# Properties predicted by machine learning for possibly hypothetical materials (not first-principles results)

[ML-DFT-HSE06] TlCeSiS4 in P-1, point defect V_Si (remark: further charges may be stable): transition level above valence band (0/-1) = 1.11 eV
[ML-DFT-r2SCAN] YCrGe3 in P63/mmc: bulk modulus = 83 GPa
[ML-r2SCAN with HSE06 band edges] ScRh/Si (110) Schottky contact, with As segregated at the interface (remark: this method failed a lab check): electron barrier = 0.28 eV
[ML-r2SCAN+rVV10] Ni (111)–rock salt-structured KCl (001) interface (remark: this method failed a lab check): work of separation = 0.45 J/m²
[ML-DFT-r2SCAN] non-crystalline 43.4SnO2–42.3MgO–14.3Ga2O3 (mol%) (remark: a learned potential made the glass): static dielectric constant = 12.7
[ML-DFT-r2SCAN] AuZnBe in R3m (remark: without LO-TO splitting): highest zone-center phonon = 505 cm⁻¹
[an ML model of a dielectric-dependent hybrid with spin–orbit coupling] β-In0.25Ga1.75O3/β-Al0.25In0.25Ga1.5O3 on β-Al0.5Ga1.5O3(−201) (remark: this method failed a lab check): hole barrier from the first layer into the second = 0.02 eV
[ML-r2SCAN+rVV10 with HSE06 band edges] W (110)–TiO2-terminated cubic perovskite-structured SrTiO3 (001) interface: electron barrier = 0.16 eV
[ML-DFT-r2SCAN] Pt5Cu3 in Cmmm: estimated band gap = 0.00 eV
[ML-DFT-r2SCAN] non-crystalline Ge61Se29Te10 (remark: a learned potential made the glass): static dielectric constant = 23.8
[ML-r2SCAN+rVV10] BaYAlS4 in P21/m, (001) surface: ionization energy = 3.43 eV
[an ML model of a dielectric-dependent hybrid with spin–orbit coupling] junction between β-(Al0.25Ga0.75)2O3 and β-AlIn0.5Ga0.5O3 (substrate: β-Ga2O3(010)) (remark: this method failed a lab check): hole barrier from the first layer into the second = 0.12 eV